Machine-learning estimates, not calculations

m-HfO2, Ti_Hf substitution beside arsenic replacing a hafnium atom by surrogate HSE06 => energy released by the reaction As_Hf(-3) + Ti_Hf(-1) → As_Hf–Ti_Hf(-4) -0.29 eV
ZnO, Mn_i in charge state +1, wurtzite by ML-predicted r2SCAN => long-range migration barrier 0.98 eV
zinc-blende GaSb (space group F-43m), P_Ga-Sc_Ga complex by ML-predicted HSE06 (remark: shallow levels aren't counted) => +2/0 level, VBM-referenced 0.39 eV
β-Si3N4, nearest-neighbor pair of Sc in place of one Si atom and a Li atom occupying a Si site by surrogate HSE06 (remark: shallow levels aren't counted) => ε(-1/-2) above the valence band maximum 1.71 eV
rhombohedral LaAlO3, C_La substitution next to Ge in place of one Al atom by ML-predicted HSE06 => binding energy (positive if they attract) (C_La(+2) + Ge_Al(+1) → C_La–Ge_Al(+3)) 0.02 eV
bulk 2H-MoS2, Be on Mo's site next to Li on Mo's site by ML-estimated HSE06 (remark: shallow levels aren't counted) => position of the 0/-1 level above the VBM 0.19 eV
alpha-Al2O3 (space group R-3c), nearest-neighbor pair of manganese substituting for aluminum and calcium replacing an aluminum atom by surrogate HSE06 (remark: shallow levels aren't counted) => (-1/-2) level measured from the valence band maximum 4.22 eV
rutile SnO2, complex of molybdenum at a tin site and a nitrogen interstitial by ML-HSE06 => binding energy of the complex formed via Mo_Sn(+1) + N_i(-1) → Mo_Sn–N_i(0) 1.35 eV
β-Ga2O3, substitutional hafnium on the gallium sublattice paired with lanthanum in place of one gallium atom by surrogate HSE06 => binding energy of the pair in charge state +1 0.1 eV
bixbyite Sc2O3, As_Sc-Cu_Sc pair by ML-predicted HSE06 => charge-conserving binding energy for As_Sc(+2) + Cu_Sc(0) → As_Sc–Cu_Sc(+2) 0.73 eV
InGaZnO4 (space group P2/m), 1NN complex of substitutional Mg on the Ga site with one Al atom in place of a host Zn atom, an ordered alloy by ML-estimated HSE06 => stabilization energy of the pair in Al_Zn(+1) + Mg_Ga(0) → Al_Zn–Mg_Ga(+1) 0.07 eV
ZnTe (space group F-43m), Ti interstitial, q = 0, zinc-blende by ML-r2SCAN => energy barrier for diffusion (excluding formation) 1.2 eV